Estimates from a network trained on simulations for known or invented materials

a-SiO₂–Al₂O₃–TiO₂–B₂O₃ (56.2 mol% SiO₂, 16.2 mol% Al₂O₃, 18.7 mol% TiO₂, 8.8 mol% B₂O₃)
functional: ML-r²SCAN+rVV10
remark: a learned potential made the glass
mean nearest-neighbour bond distance: 1.677 Å

a-Si₀.₆₄Y₀.₂₆Al₀.₁O₁.₀₇N₀.₅
functional: ML-r²SCAN+rVV10
remark: a learned potential made the glass
mean nearest-neighbour bond distance: 1.933 Å

amorphous Si77Co16Ge7 oxide
functional: ML-r²SCAN+rVV10
remark: a learned potential made the glass
mean nearest-neighbour bond distance: 1.670 Å

a-MgO–La₂O₃ (71.8 mol% MgO, 28.2 mol% La₂O₃)
functional: ML-r²SCAN+rVV10
remark: a learned potential made the glass
mean nearest-neighbour bond distance: 2.258 Å

a-ZrO₂–SiO₂–La₂O₃–BaO (62.7 mol% ZrO₂, 20.5 mol% SiO₂, 8.1 mol% La₂O₃, 8.6 mol% BaO)
functional: ML-r²SCAN+rVV10
remark: a learned potential made the glass
mean nearest-neighbour bond distance: 2.211 Å

a-Si₀.₅₆La₀.₃₉B₀.₀₅O₀.₇₁N₀.₇₁
functional: ML-r²SCAN+rVV10
remark: a learned potential made the glass
mean nearest-neighbour bond distance: 2.150 Å

a-SnO₂–P₂O₅–SiO₂ (60.3 mol% SnO₂, 28.2 mol% P₂O₅, 11.5 mol% SiO₂)
functional: ML-r²SCAN+rVV10
remark: a learned potential made the glass
mean nearest-neighbour bond distance: 1.844 Å

a-Al₂O₃–SiO₂–HfO₂ (62.6 mol% Al₂O₃, 21.1 mol% SiO₂, 16.3 mol% HfO₂)
functional: ML-r²SCAN+rVV10
remark: a learned potential made the glass
mean nearest-neighbour bond distance: 1.831 Å